{"formula": "ZnFeF5", "sg": "P2_12_12_1", "xc": "ML-r2SCAN, with HSE06's ε∞", "static k value": 7.8}